Predictions of a model fitted to DFT for real and hypothetical materials.

[ML-r²SCAN] SrLaAlO4 (P-1), neutral O vacancy, O-rich: formation enthalpy = 6.43 eV